Surrogate-model predictions

Calculations on Fd-3m C(111) on Pnnm InS(010) with ML-predicted r2SCAN+rVV10 yield a work of separation of 3.13 J/m2.
With ML-predicted r2SCAN+rVV10, we obtain for SnSe(010) (Cmcm) with an orthorhombic NiSi(111) overlayer (remark: this method failed a lab check: work of separation) a work of separation of 1.46 J/m2.
With ML-predicted r2SCAN+rVV10, we obtain for monoclinic LaTaO4(001) with a NiAs-type RhTe(10-10) overlayer (remark: this method failed a lab check: work of separation) a work of separation of 0.42 J/m2.
Calculations on orthorhombic HfSi2(001) with a cubic CoAl(100) overlayer with ML-predicted r2SCAN+rVV10 yield a work of separation of 5.57 J/m2.
With ML-predicted r2SCAN+rVV10, we obtain for orthorhombic CaTi2O4(021) with a rhombohedral NiS(11-20) overlayer a work of separation of 3.26 J/m2.
Calculations on orthorhombic GaO2H(100) with an orthorhombic YGe3(010) overlayer with ML-predicted r2SCAN+rVV10 (remark: this method failed a lab check: work of separation) yield a work of separation of 1.17 J/m2.
With ML-predicted r2SCAN+rVV10, we obtain for orthorhombic perovskite NaMgF3(101) with a sulvanite-type Cu3VSe4(100) overlayer a work of separation of 0.63 J/m2.
With ML-predicted r2SCAN+rVV10, we obtain for Pm-3m NiAl(111) on P4/mmm MnIr(101) a work of separation of 3.97 J/m2.
With ML-predicted r2SCAN+rVV10, we obtain for CsCl-type TbZn(100) with an α-Al(111) overlayer a work of separation of 2.51 J/m2.
Calculations on orthorhombic BiVO4(010) with a hexagonal ScB2(11-20) overlayer with ML-predicted r2SCAN+rVV10 (remark: this method failed a lab check: work of separation) yield a work of separation of 2.19 J/m2.
With ML-predicted r2SCAN+rVV10, we obtain for hexagonal LaCu2(0001) with a tetragonal Ni3P(110) overlayer a work of separation of 2.55 J/m2.
With ML-predicted r2SCAN+rVV10, we obtain for cubic Ba3SnO(100) with a cubic LaS(100) overlayer a work of separation of 0.92 J/m2.
With ML-predicted r2SCAN+rVV10, we obtain for P63/mmc LiO(11-20) on Fm-3m K2Pt(110) a work of separation of 1.09 J/m2.
Calculations on WC-type ZrTe(11-20) with a bcc K(110) overlayer with ML-predicted r2SCAN+rVV10 yield a work of separation of 0.62 J/m2.
With ML-predicted r2SCAN+rVV10, we obtain for rhombohedral RbTbS2(0001) with a TiSi2(001) (Fddd) overlayer (remark: this method failed a lab check: work of separation) a work of separation of 0.27 J/m2.
Calculations on Pa-3 MgTe2(110) on I-42d ZnSnP2(110) with ML-predicted r2SCAN+rVV10 yield a work of separation of 0.85 J/m2.
With ML-predicted r2SCAN+rVV10, we obtain for I4/mmm Hf3Te2(001) on P21/c TaON(100) (remark: this method failed a lab check: work of separation) a work of separation of 0.48 J/m2.
With ML-predicted r2SCAN+rVV10, we obtain for orthorhombic HfSi2(010) with a tetragonal Hf3Ge(110) overlayer a work of separation of 4.85 J/m2.
With ML-predicted r2SCAN+rVV10, we obtain for cubic Ge(110) with a tetragonal NbP(001) overlayer (remark: this method failed a lab check: work of separation) a work of separation of 3.42 J/m2.
With ML-predicted r2SCAN+rVV10, we obtain for P4/mmm Sr2Nb5O9(001) on Pm-3m YPd3(100) a work of separation of 2.42 J/m2.
With ML-predicted r2SCAN+rVV10, we obtain for P6422 TaSi2(0001) on R-3m BaTiF6(11-20) (remark: this method failed a lab check: work of separation) a work of separation of 0.76 J/m2.
Calculations on thortveitite-type In2Si2O7(110) with a tetragonal FePt(101) overlayer with ML-predicted r2SCAN+rVV10 (remark: this method failed a lab check: work of separation) yield a work of separation of 1.35 J/m2.
Calculations on trigonal Ag2F(10-10) with a hexagonal Zr(0001) overlayer with ML-predicted r2SCAN+rVV10 yield a work of separation of 4.05 J/m2.
Calculations on hexagonal WN(0001) with a hexagonal Ti(0001) overlayer with ML-predicted r2SCAN+rVV10 yield a work of separation of 7.63 J/m2.
With ML-predicted r2SCAN+rVV10, we obtain for cubic BaF2(111) with a tetragonal Ta2B(101) overlayer (remark: this method failed a lab check: work of separation) a work of separation of 1.16 J/m2.
Calculations on cubic AlAs(100) with a cubic Fe(100) overlayer with ML-predicted r2SCAN+rVV10 (remark: this method failed a lab check: work of separation) yield a work of separation of 3.02 J/m2.
Calculations on cubic LiI(100) with a cubic TiCoSb(100) overlayer with ML-predicted r2SCAN+rVV10 yield a work of separation of 1.06 J/m2.
Calculations on a film of Rh(001) on V2C(111) with ML-predicted r2SCAN+rVV10 (remark: this method has passed no lab check, and failed one on pairs that react) yield a work of separation of 5.06 J/m2.
Calculations on β-W(111) with a B2 VTc(100) overlayer with ML-predicted r2SCAN+rVV10 yield a work of separation of 5.83 J/m2.
With ML-predicted r2SCAN+rVV10, we obtain for cubic La2Hf2O7(110) with a cubic HoTl(110) overlayer (remark: this method failed a lab check: work of separation) a work of separation of 1.21 J/m2.
Calculations on cubic InP(100) with a cubic RbGeI3(100) overlayer with ML-predicted r2SCAN+rVV10 yield a work of separation of 0.7 J/m2.
With ML-predicted r2SCAN+rVV10, we obtain for Al(001) on Ta-ended TaN(10−11) (tungsten carbide structure) (remark: this method has passed no lab check, and failed one on pairs that react) a work of separation of 3.54 J/m2.